Calculated results with some random noise added

With approximate HSE06, we obtain for Al on Hf's site next to Ti on Hf's site in monoclinic HfO2 (remark: the host may rearrange around Al_Hf–Ti_Hf(+1)) a (+1/0) level measured from the valence band maximum of 0.22 eV.